ML-r²SCAN+rVV10 gives monolayer PdSe2 on Nb2CS2 an energy per unit area to separate the interface into unrelaxed slabs of 0.31 J m⁻².
ML-HSE06 with spin–orbit coupling gives In0.5625Ga0.4375As0.25P0.75/In0.75Al0.25As on AlAs0.25Sb0.75(001) (remark: this method failed a lab check) a hole barrier from In0.5625Ga0.4375As0.25P0.75 into In0.75Al0.25As of 0.05 eV.
ML-r²SCAN predicts that Ta2O5 (tantala) (space group Pmma) has a static dielectric constant ε_0 of 39.9.
ML-r²SCAN gives the Ni host with P solute at T = 800 K a grain boundary segregation free energy of -1.01 eV.
ML-r²SCAN+rVV10 predicts that NH3Br (space group Cmc21) has an E_form of -0.52 eV/atom.
ML-r²SCAN predicts that a neutral carbon vacancy (VC) in Nb6C7 (space group R-3m) (C-rich) has a formation energy of -0.35 eV.
ML-r²SCAN with HSE06 band edges predicts that rhodium-site manganese (MnRh) in Ba2Rh3O8 (space group C2/m) (remark: further charges may be stable) has an ε(0/-) − E_v of 1.33 eV.
ML-r²SCAN gives SrYPd5P2 (space group P4/mmm) a shear modulus G of 48.0 GPa.
an ML model of a dielectric-dependent hybrid with spin–orbit coupling predicts that the interface of BaTiO3 with LaScO3 on LaYO3(001) (remark: this method failed a lab check) has an electron barrier from BaTiO3 into LaScO3 of 2.73 eV.
ML-r²SCAN+rVV10 gives amorphous silicon aluminum calcium oxide (Si0.6Al0.32Ca0.08O1.76) (remark: a learned potential made the glass) a Young's modulus (Y) of 78 GPa.
ML-HSE06, on the structure from r²SCAN predicts that FeCrO3 (space group C2/m) has a high-frequency dielectric constant ε_∞ of 5.12.
ML-r²SCAN gives Rb2CuO2 (space group Immm) an average LTC at room temperature excluding isotope scattering, from r2SCAN Boltzmann transport calculations of 3.01 W/m-K.
ML-r²SCAN predicts that the (101) surface of HoIr2Ga2 (space group I4/mmm) has an E_vac − E_F of 3.85 eV.
ML-r²SCAN gives CsAlTe2 (space group I-42d) (temperature: 300) an average LTC at room temperature excluding isotope scattering, from r2SCAN Boltzmann transport calculations of 0.66 W/m-K.
ML-r²SCAN+rVV10 with HSE06 band edges predicts that Fm-3m BaSe(100) on P41212 TeO2(101) has a hole barrier from BaSe into TeO2 of 1.68 eV.
ML-HSE06 gives K4AgInP2 (space group C2/m) an estimated band gap of 1.37 eV.
ML-r²SCAN predicts that Cs2Ba4Ca6SiO13 (space group P1) has an average LTC at room temperature excluding isotope scattering, from r2SCAN Boltzmann transport calculations of 1.34 W/m-K.
ML-r²SCAN with HSE06 band edges predicts that cadmium-site lithium (LiCd) in Cd2ZnO3 (space group Imm2) (remark: further charges may be stable) has an ε(0/-) − E_v of 0.18 eV.
ML-HSE06 predicts that YPO4 (space group C2221) has a high-frequency dielectric constant ε_∞ of 2.87.
ML-GGA-PBEsol gives Lu10Ge6Mo2W2C3 (space group Amm2) a bulk resistivity at room temperature of 103 μΩ·cm.
ML-HSE06 with spin–orbit coupling gives the interface of In0.0625Al0.9375As0.625P0.375 with Ge on Al0.5Ga0.5As(001) (remark: this method failed a lab check) a hole barrier from In0.0625Al0.9375As0.625P0.375 into Ge of -1.29 eV.
ML-r²SCAN gives amorphous Te-Bi-Sb (27 at.% Bi and 22 at.% Sb, balance Te) (remark: a learned potential made the glass) an ε(0) of 40.8.
ML-HSE06 gives RaZr6WO16 (space group I4mm) an estimated band gap of 4.32 eV.
ML-r²SCAN gives amorphous AlBaSiSrON (13.6 at.% Al, 10.9 at.% Ba, 10.4 at.% Si, 10.4 at.% Sr, 38.8 at.% O and 15.8 at.% N) (remark: a learned potential made the glass) an ε(0) of 12.2.
ML-r²SCAN+rVV10 gives C9H5ClN2O2 (space group P-1) an effective mass of electrons of 6.3 m_e.
ML-r²SCAN with HSE06 band edges gives Y2C/AlP (001) (remark: this method failed a lab check) a Schottky barrier Φ_n of 0.23 eV.
ML-r²SCAN predicts that ScAgNi (space group C2/m) has an estimated band gap of 0.00 eV.
an ML model of a dielectric-dependent hybrid with spin–orbit coupling gives the interface of β-Lu2O3 with β-Al1.25Ga0.75O3 on β-Ga2O3(−201) (remark: this method failed a lab check) a hole barrier from β-Lu2O3 into β-Al1.25Ga0.75O3 of 0.93 eV.
ML-r²SCAN with HSE06 band edges predicts that oxygen-site fluorine (FO) in WO3 (tungsten(VI) oxide) (space group P-1) (remark: further charges may be stable) has an ε(+/0) − E_v of 2.93 eV.
ML-HSE06 predicts that lithium-site chromium (CrLi) in ordered Na1.5Li0.5PuSe3 (space group C2/m) (remark: further charges may be stable) has an ε(0/-) − E_v of 1.58 eV.
ML-r²SCAN gives the (21-31) facet of Y2Ru3Rh (space group R-3m) an E_surf of 2.04 J m⁻².
ML-r²SCAN predicts that KGdSe2 (space group R-3m) has an estimated band gap of 2.31 eV.